Learned estimates of DFT results for real and hypothetical materials.

With ML-DFT (r2SCAN), we obtain for Nb2ZrZnO8 (space group No. 3) a phonon contribution to the Helmholtz free energy (T = 200 K) of 58 meV/atom.
With ML-r2SCAN+rVV10, we obtain for C10H6CaN4O4 (space group No. 141) a phonon contribution to the Helmholtz free energy (T = 200 K) of 171 meV/atom.